Estimated by a model fitted to DFT

| Crystal | Theory | Work of separation [J/m²] |
|---|---|---|
| Ba2ZnAs2(010) [Ibam] deposited on BiF3(100) [Pnma] | ML-estimated r2SCAN+rVV10 | 1.15 |